| Crystal | Space group | System | Functional | Adsorption energy of H by HSE06+D4 [eV] |
|---|---|---|---|---|
| cubic Ra₂ScPuO₆ | Fm-3m, #225 | (331) surface | an ML model of the study of adsorption in HSE06+D4 (starting from r2SCAN's structures) | -1.10 |